{"compound": "Ba₀.₅Pb₀.₅Zr₀.₅Sn₀.₅O₃/SrHfO₃ heterojunction on a (001) KTaO₃ substrate", "method": "an ML model of a dielectric-dependent hybrid + SOC", "remark": "this method failed a lab check", "valence band offset of Ba₀.₅Pb₀.₅Zr₀.₅Sn₀.₅O₃ with respect to SrHfO₃ [eV]": 0.76}
{"compound": "LaLuO₃/PbSnO₃ heterojunction on a (001) LaInO₃ substrate", "method": "an ML model of a dielectric-dependent hybrid + SOC", "remark": "this method failed a lab check", "valence band offset of LaLuO₃ with respect to PbSnO₃ [eV]": -0.13}
{"compound": "La₀.₅Bi₀.₅Al₀.₇₅Sc₀.₂₅O₃/LaGa₀.₅Al₀.₅O₃ heterojunction on a (001) NaTa₀.₇₅Nb₀.₂₅O₃ substrate", "method": "an ML model of a dielectric-dependent hybrid + SOC", "remark": "this method failed a lab check", "valence band offset of La₀.₅Bi₀.₅Al₀.₇₅Sc₀.₂₅O₃ with respect to LaAl₀.₅Ga₀.₅O₃ [eV]": 0.34}
{"compound": "β-Al0.75In0.25GaO3/β-Al1.25In0.5Ga0.25O3 on β-Al1.25Ga0.75O3(001)", "method": "an ML model of a dielectric-dependent hybrid + SOC", "remark": "this method failed a lab check", "valence band offset of β-Al₀.₇₅In₀.₂₅GaO₃ with respect to β-Al₁.₂₅In₀.₅Ga₀.₂₅O₃ [eV]": 0.02}
{"compound": "SrTi₀.₂₅Sn₀.₇₅O₃/PbTiO₃ heterojunction on a (001) K₀.₅Ag₀.₅Ta₀.₂₅Nb₀.₇₅O₃ substrate", "method": "an ML model of a dielectric-dependent hybrid + SOC", "remark": "this method failed a lab check", "valence band offset of SrSn₀.₇₅Ti₀.₂₅O₃ with respect to PbTiO₃ [eV]": -1.58}
{"compound": "LaScO₃/AgSbO₃ heterojunction on a (001) NaNbO₃ substrate", "method": "an ML model of a dielectric-dependent hybrid + SOC", "remark": "this method failed a lab check", "valence band offset of LaScO₃ with respect to AgSbO₃ [eV]": -0.57}
{"compound": "CaSnO₃/BaSnO₃ heterojunction on a (001) BaZrO₃ substrate", "method": "an ML model of a dielectric-dependent hybrid + SOC", "remark": "this method failed a lab check", "valence band offset of CaSnO₃ with respect to BaSnO₃ [eV]": -0.13}
{"compound": "β-AlGaO₃/β-Ga₁.₂₅Al₀.₇₅O₃ heterojunction on a (−201) β-Al₀.₂₅Ga₁.₇₅O₃ substrate", "method": "an ML model of a dielectric-dependent hybrid + SOC", "remark": "this method failed a lab check", "valence band offset of β-AlGaO₃ with respect to β-Al₀.₇₅Ga₁.₂₅O₃ [eV]": -0.07}
{"compound": "KSbO₃/CaSnO₃ heterojunction on a (001) KTaO₃ substrate", "method": "an ML model of a dielectric-dependent hybrid + SOC", "remark": "this method failed a lab check", "valence band offset of KSbO₃ with respect to CaSnO₃ [eV]": 0.41}
{"compound": "PbSn₀.₇₅Zr₀.₂₅O₃/KNbO₃ heterojunction on a (001) NaTa₀.₂₅Sb₀.₇₅O₃ substrate", "method": "an ML model of a dielectric-dependent hybrid + SOC", "remark": "this method failed a lab check", "valence band offset of PbZr₀.₂₅Sn₀.₇₅O₃ with respect to KNbO₃ [eV]": 0.82}
{"compound": "β-Al0.5In0.25Ga1.25O3/β-Al1.25Ga0.75O3 on β-AlGaO3(001)", "method": "an ML model of a dielectric-dependent hybrid + SOC", "remark": "this method failed a lab check", "valence band offset of β-Al₀.₅In₀.₂₅Ga₁.₂₅O₃ with respect to β-Al₁.₂₅Ga₀.₇₅O₃ [eV]": 0.33}
{"compound": "KTaO₃/PbGe₀.₅Ti₀.₅O₃ heterojunction on a (001) NdGaO₃ substrate", "method": "an ML model of a dielectric-dependent hybrid + SOC", "remark": "this method failed a lab check", "valence band offset of KTaO₃ with respect to PbTi₀.₅Ge₀.₅O₃ [eV]": -1.24}
{"compound": "β-Ga₁.₂₅Al₀.₇₅O₃/β-Ga₀.₇₅Al₁.₂₅O₃ heterojunction on a (010) β-AlGaO₃ substrate", "method": "an ML model of a dielectric-dependent hybrid + SOC", "remark": "this method failed a lab check", "valence band offset of β-Al₀.₇₅Ga₁.₂₅O₃ with respect to β-Al₁.₂₅Ga₀.₇₅O₃ [eV]": 0.09}
{"compound": "β-Al1.5In0.5O3/β-Al0.5Ga1.5O3 on β-Ga2O3(−201)", "method": "an ML model of a dielectric-dependent hybrid + SOC", "remark": "this method failed a lab check", "valence band offset of β-Al₁.₅In₀.₅O₃ with respect to β-Al₀.₅Ga₁.₅O₃ [eV]": -0.03}
{"compound": "BiAl0.25Sc0.75O3/K0.5Na0.5NbO3 on K0.5Ag0.5TaO3(001)", "method": "an ML model of a dielectric-dependent hybrid + SOC", "remark": "this method failed a lab check", "valence band offset of BiAl₀.₂₅Sc₀.₇₅O₃ with respect to K₀.₅Na₀.₅NbO₃ [eV]": 0.72}
{"compound": "Ca₀.₅Pb₀.₅Zr₀.₂₅Ti₀.₇₅O₃/KTaO₃ heterojunction on a (001) KTaO₃ substrate", "method": "an ML model of a dielectric-dependent hybrid + SOC", "remark": "this method failed a lab check", "valence band offset of Ca₀.₅Pb₀.₅Zr₀.₂₅Ti₀.₇₅O₃ with respect to KTaO₃ [eV]": 1.26}
{"compound": "AgNbO₃/K₀.₅Na₀.₅Ta₀.₇₅Nb₀.₂₅O₃ heterojunction on a (001) PrScO₃ substrate", "method": "an ML model of a dielectric-dependent hybrid + SOC", "remark": "this method failed a lab check", "valence band offset of AgNbO₃ with respect to K₀.₅Na₀.₅Ta₀.₇₅Nb₀.₂₅O₃ [eV]": 0.73}
{"compound": "CaZrO₃/SrTi₀.₇₅Zr₀.₂₅O₃ heterojunction on a (001) CaTiO₃ substrate", "method": "an ML model of a dielectric-dependent hybrid + SOC", "remark": "this method failed a lab check", "valence band offset of CaZrO₃ with respect to SrZr₀.₂₅Ti₀.₇₅O₃ [eV]": -0.28}
{"compound": "β-Al1.25In0.5Ga0.25O3/β-Al0.5In0.25Ga1.25O3 on β-Al0.75In0.25GaO3(010)", "method": "an ML model of a dielectric-dependent hybrid + SOC", "remark": "this method failed a lab check", "valence band offset of β-Al₁.₂₅In₀.₅Ga₀.₂₅O₃ with respect to β-Al₀.₅In₀.₂₅Ga₁.₂₅O₃ [eV]": -0.24}
{"compound": "LaScO3/Sr0.5Pb0.5HfO3 on Ba0.5Pb0.5Hf0.25Ti0.75O3(001)", "method": "an ML model of a dielectric-dependent hybrid + SOC", "remark": "this method failed a lab check", "valence band offset of LaScO₃ with respect to Sr₀.₅Pb₀.₅HfO₃ [eV]": -0.74}
{"compound": "AgNbO₃/KTaO₃ heterojunction on a (001) Ba₀.₅Pb₀.₅Zr₀.₅Ge₀.₅O₃ substrate", "method": "an ML model of a dielectric-dependent hybrid + SOC", "remark": "this method failed a lab check", "valence band offset of AgNbO₃ with respect to KTaO₃ [eV]": 0.74}
{"compound": "SrGe₀.₂₅Ti₀.₇₅O₃/AgTaO₃ heterojunction on a (001) KTa₀.₂₅Nb₀.₇₅O₃ substrate", "method": "an ML model of a dielectric-dependent hybrid + SOC", "remark": "this method failed a lab check", "valence band offset of SrTi₀.₇₅Ge₀.₂₅O₃ with respect to AgTaO₃ [eV]": -0.32}
{"compound": "PbTiO₃/LaY₀.₂₅Al₀.₇₅O₃ heterojunction on a (001) PbGeO₃ substrate", "method": "an ML model of a dielectric-dependent hybrid + SOC", "remark": "this method failed a lab check", "valence band offset of PbTiO₃ with respect to LaAl₀.₇₅Y₀.₂₅O₃ [eV]": 1.18}
{"compound": "SrHfO3/Sr0.5Pb0.5TiO3 on K0.5Ag0.5NbO3(001)", "method": "an ML model of a dielectric-dependent hybrid + SOC", "remark": "this method failed a lab check", "valence band offset of SrHfO₃ with respect to Sr₀.₅Pb₀.₅TiO₃ [eV]": -1.45}
{"compound": "CaHfO₃/SrHfO₃ heterojunction on a (001) SrTiO₃ substrate", "method": "an ML model of a dielectric-dependent hybrid + SOC", "remark": "this method failed a lab check", "valence band offset of CaHfO₃ with respect to SrHfO₃ [eV]": 0.10}
{"compound": "K₀.₅Na₀.₅Ta₀.₂₅Nb₀.₇₅O₃/PbHfO₃ heterojunction on a (001) SrTiO₃ substrate", "method": "an ML model of a dielectric-dependent hybrid + SOC", "remark": "this method failed a lab check", "valence band offset of K₀.₅Na₀.₅Ta₀.₂₅Nb₀.₇₅O₃ with respect to PbHfO₃ [eV]": -0.92}
{"compound": "Ag₀.₅K₀.₅TaO₃/KNb₀.₂₅Ta₀.₇₅O₃ heterojunction on a (001) KTa₀.₇₅Nb₀.₂₅O₃ substrate", "method": "an ML model of a dielectric-dependent hybrid + SOC", "remark": "this method failed a lab check", "valence band offset of K₀.₅Ag₀.₅TaO₃ with respect to KTa₀.₇₅Nb₀.₂₅O₃ [eV]": 0.21}
{"compound": "NaTaO₃/La₀.₅Y₀.₅Sc₀.₅In₀.₅O₃ heterojunction on a (001) Sr₀.₅Ca₀.₅Zr₀.₇₅Ti₀.₂₅O₃ substrate", "method": "an ML model of a dielectric-dependent hybrid + SOC", "remark": "this method failed a lab check", "valence band offset of NaTaO₃ with respect to La₀.₅Y₀.₅Sc₀.₅In₀.₅O₃ [eV]": -0.02}
{"compound": "BaGe₀.₅Hf₀.₅O₃/Ba₀.₅Pb₀.₅Sn₀.₅Ti₀.₅O₃ heterojunction on a (001) SrZrO₃ substrate", "method": "an ML model of a dielectric-dependent hybrid + SOC", "remark": "this method failed a lab check", "valence band offset of BaHf₀.₅Ge₀.₅O₃ with respect to Ba₀.₅Pb₀.₅Sn₀.₅Ti₀.₅O₃ [eV]": -0.56}
{"compound": "β-AlGa₀.₇₅In₀.₂₅O₃/β-Ga₂O₃ heterojunction on a (001) β-Al₀.₅In₀.₂₅Ga₁.₂₅O₃ substrate", "method": "an ML model of a dielectric-dependent hybrid + SOC", "remark": "this method failed a lab check", "valence band offset of β-AlIn₀.₂₅Ga₀.₇₅O₃ with respect to β-Ga₂O₃ [eV]": -0.14}
{"compound": "LaAlO₃/K₀.₅Ag₀.₅Nb₀.₂₅Sb₀.₇₅O₃ heterojunction on a (001) NaTa₀.₂₅Nb₀.₇₅O₃ substrate", "method": "an ML model of a dielectric-dependent hybrid + SOC", "remark": "this method failed a lab check", "valence band offset of LaAlO₃ with respect to K₀.₅Ag₀.₅Nb₀.₂₅Sb₀.₇₅O₃ [eV]": -0.20}
{"compound": "β-Ga₁.₂₅Al₀.₇₅O₃/β-Ga₀.₅Al₁.₅O₃ heterojunction on a (010) β-Ga₂O₃ substrate", "method": "an ML model of a dielectric-dependent hybrid + SOC", "remark": "this method failed a lab check", "valence band offset of β-Al₀.₇₅Ga₁.₂₅O₃ with respect to β-Al₁.₅Ga₀.₅O₃ [eV]": 0.15}